Machine-learning estimates, not calculations

At the ML-HSE06 level, P on Mo's site next to Sb on Mo's site in 2H-MoS2 (space group P63/mmc) shows a pair binding energy at total charge 0 of 0.28 eV.

At the ML-estimated HSE06 level, a nearest-neighbor pair of Zr replacing a La atom and substitutional P on the La sublattice in rhombohedral LaAlO3 shows a fixed-charge binding energy for P_La(-2) + Zr_La(0) → P_La–Zr_La(-2) of 0.83 eV.

At the ML-HSE06 level, a complex of Fe replacing a Ga atom and a Ni_i interstitial in β-Ga2O3 shows a binding energy at E_F = the host's own trapped hole's level of -0.34 eV.

At the ML-HSE06 level, the first-neighbour pair formed by substitutional Mn on the Si site and the S_N substitutional defect in β-Si3N4 (remark: shallow levels aren't counted) shows a transition level for 0/-1 relative to the VBM of 2.64 eV.